Within ML-HSE06 hybrid DFT, amorphous S0.51Ga0.32Sb0.17 (remark: a learned potential made the glass) is found to have an estimated gap without tail states of 2.2 eV.